titanium diboride (TiB2) (P6/mmm, #191), (10-11) facet by ML-LDA -> work function Φ 4.79 eV
hexagonal CuS(0001) grown on monoclinic ZrO2(11-1) by ML-r²SCAN+rVV10 (remark: this method failed a lab check) -> ideal work of separation 0.80 J/m²